Properties predicted by machine learning for real and hypothetical materials (not simulated directly)

When a (110)-oriented surface of Ti₈C₇ [No. 225] is calculated with ML-r2SCAN meta-GGA, the workfunction is 3.7 eV.

We ran ML-r2SCAN meta-GGA on Dy₂GeS₅ [No. 15] and found that its shear modulus μ is 28 GPa.

When Ti₆Al₄Bi₂N₃ [No. 164] is calculated with ML-r2SCAN meta-GGA, the plasma frequency is 3.6 eV.

We ran ML-r2SCAN with HSE06's shift on amorphous Ga₀.₆₅Ta₀.₃₅O₁.₈₅ (remark: a learned potential made the glass; this method failed a lab check) and found that its estimated optical band gap (Tauc) is 4.7 eV.